# Values estimated by a neural network (not simulated directly)

Sr₈RhGe₂O₁₄ [C2, monoclinic]; ML-r2SCAN; hole mass: 10.2 m_e